{"formula": "CsUCu2P2O9", "sg": "P1", "xc": "ML-r2SCAN+U", "estimated VBM–CBM gap [eV]": 1.27}
{"formula": "TiH2/c-BN(110) interface", "xc": "ML-r2SCAN with HSE06 band edges", "remark": "this method failed a lab check", "n-type Schottky barrier [eV]": 3.25}
{"formula": "LaGeTe4", "sg": "Cmc2_1", "case": "(011) surface plane", "xc": "ML-r2SCAN+rVV10", "γ_surf [J m-2]": 0.33}
{"formula": "NbZnP2", "sg": "Pmc2_1", "xc": "ML-r2SCAN", "plasma frequency ω_p [eV]": 3.05}
{"formula": "Ba4Au2N", "sg": "P21/m", "xc": "ML-r2SCAN", "estimated VBM–CBM gap [eV]": 0.00}
{"formula": "Nd3Ga5O12", "sg": "Ia-3d", "case": "at 300 K", "xc": "ML-r2SCAN", "κ_L (isotopically pure) [W/mK]": 7.9}
{"formula": "Si1−xGex (x = 0.375)–Si1−xGex (x = 0.71875) heterointerface, (001) orientation, at the in-plane lattice constant of Si", "xc": "ML-HSE06 + SOC", "remark": "this method failed a lab check", "electron barrier from Si0.625Ge0.375 into Si0.28125Ge0.71875 [eV]": 0.13}
{"formula": "SiBCP", "sg": "P2_1/m", "xc": "ML-r2SCAN", "hole eff. mass [m_0]": 0.48}
{"formula": "Ge2As2S7", "sg": "Pna2_1", "xc": "ML-r2SCAN", "isotopically pure average lattice thermal conductivity at 300 K (r2SCAN, BTE) [W/mK]": 0.79}
{"formula": "CoNiGeP", "sg": "Cc", "xc": "ML-r2SCAN+rVV10", "estimated VBM–CBM gap [eV]": 0.00}
{"formula": "Zn2MgTeS2", "sg": "Cmc2_1", "case": "(510) surface plane", "xc": "ML-r2SCAN+rVV10", "γ_surf [J m-2]": 0.53}
{"formula": "Li2ZnSnS4", "sg": "C2", "xc": "ML-r2SCAN+rVV10", "modulus of rigidity [GPa]": 18.9}
{"formula": "Cmc21 K2Se3(010) on R-3c AlF3(0001)", "xc": "ML-r2SCAN+rVV10", "remark": "this method failed a lab check", "work of separation (WoS) [J m-2]": 0.75}
{"formula": "PrTi2Si2C", "sg": "P-42m", "case": "(001) surface plane", "xc": "an ML model of the study of adsorption in HSE06 (starting from r2SCAN's structures)", "hydrogen adsorption energy calculated with the HSE06 hybrid functional [eV]": -0.47}
{"formula": "amorphous 62Al2O3-38B2O3 (mol%)", "xc": "ML-r2SCAN with HSE06's shift", "remark": "a learned potential made the glass; this method failed a lab check", "estimated band gap energy by the Tauc method [eV]": 6.40}
{"formula": "Pd18RuN6Se5O18", "sg": "P3", "xc": "ML-r2SCAN", "formation energy [eV atom⁻¹]": -0.35}